Estimated by a model fitted to DFT

At the ML-HSE06 level, scandium replacing silicon next to an interstitial manganese atom (Sc$_{Si}$–Mn$_{i}$) in 4H-silicon carbide shows a pair binding energy (> 0 is attractive) for Fermi level at the conduction band minimum of 0.58 eV.
According to surrogate HSE06, lithium replacing hafnium next to niobium replacing hafnium (Li$_{Hf}$–Nb$_{Hf}$) in monoclinic hafnia (space group No. 14) has a pair binding energy (> 0 is attractive) for (Li$_{Hf}$–Nb$_{Hf}$)$^{+}$ formed from Li$_{Hf}^{0}$ + Nb$_{Hf}^{+}$ of 0.26 eV.